Estimates, from a fitted model

For each compound: ML-estimated band gap [electron volts]; ML-estimated Debye characteristic temperature [K]; ML-estimated formation enthalpy [eV/atom]; ML-estimated static dielectric constant
Ag6PSe5I: 1.48, 142, -0.19, 12.1
KNa0.7Cs0.3S: 3.20, 243, -1.3, 8.8
Ama2 RbTl2VSe4: 1.42, 129, -0.72, 14.9
Cs2Hg2PdCl8: 2.53, 128, -1.3, 7.4
BaGeSe5Br2: 2.05, 170, -0.9, 11.5
Cd0.926Al0.066Te0.504Se0.504: 1.55, 171, -0.61, 10.3
KZn2PrI2O3: 4.50, 200, -2.1, 9.1
Ir1.2Rh4.8In32S21: 1.28, 224, -0.56, 25.2